Estimated by a model fitted to DFT

[surrogate HSE06] ZrHfO4 [Pc, No. 7], complex of an As-on-O substitution and an As-on-Zr substitution (As_O–As_Zr), ordered alloy (remark: shallow levels aren't counted): (2+/4+) transition level above the valence band = 2.06 eV
[estimated HSE06] 4H-SiC [P63mc], B on Si's site next to F on C's site (remark: shallow levels aren't counted): (1+/2+) double donor level above the valence band = 1.81 eV
[estimated HSE06] h-BN, complex of antisite B on the N sublattice and a F-on-N substitution (B_N–F_N) (remark: shallow levels aren't counted): (1−/0) acceptor level above the valence band = 4.38 eV
[ML-HSE06] β-Si3N4 [P63/m], Ta on Si's site next to Ti on Si's site (remark: shallow levels aren't counted): (2−/1−) double acceptor level above the valence band = 5.02 eV